Compound	Functional	Energy per unit area to separate the interface into unrelaxed slabs [J m-2]
monolayer MoS₂ contacted by Ru (0001)	ML-r2SCAN+rVV10	1.7
monolayer MoSSe (Se side down) contacted by Rh (110)	ML-r2SCAN+rVV10	1.6